Estimates, from a fitted model

Columns: ML-estimated band gap [electron-volts]; ML-estimated Young's modulus [GPa]; ML-estimated melting point T_m [K]; ML-estimated formation energy [eV/atom]; ML-estimated shear modulus G [gigapascals]
Al2GeP4Zn, 2.2 127 1738 -0.53 50
FeS1.95Se0.05, 1.1 284 1494 -0.55 124
BAs0.6Sb0.4, 1.5 245 1649 -0.02 110
Al3GdTe6, 1.4 41.5 1205 -0.9 16.8
InCuSe0.49S1.51, 1.4 67 1294 -0.59 24.9
K2Mo2O11S2, 3.4 36.7 800 -1.8 14.3
HgS0.77O0.23, 1.8 35.9 860 -0.31 13.7
AgInSrTe3, 1.2 42.2 1083 -0.8 16.4
Cs0.6K0.4CdCl3, 5.0 30.5 771 -1.8 12.0
Ca3F4S5Ti2 (I4/mmm), 1.6 91 1381 -2.7 35.5
YbGa3Se6, 1.9 52 1324 -1.1 19.4
Ba2GdAlTe5, 1.5 42.3 1405 -1.5 16.9
Tb0.5Yb0.5TaO4, 4.4 209 2297 -3.6 81
AlKO4Pt, 2.4 106 1545 -2.0 41.2
Ga0.5Ge1.62Li0.38N3Zn0.5, 3.3 222 1698 -0.48 90
AsCl19K6S4Sn6, 2.8 16.7 564 -1.4 6.5
As13K7SnZn15, 1.0 56 1216 -0.46 22.7
Ba1.2Ca0.8CdAs2, 1.2 66 1441 -1.1 26.9
Be2Cd3Te6Zn, 2.2 54 1215 -0.48 20.6
NaInO0.68Se1.32, 2.5 45.5 1101 -1.2 17.9
AgS7Se2Ta, 1.6 31.5 799 -0.39 12.4
CaWSe2S, 0.9 76 1479 -1.2 30.3
AlKSe2, 3.5 26.3 1118 -1.4 10.4
TlSe0.95S0.05, 0.8 31.1 792 -0.30 12.3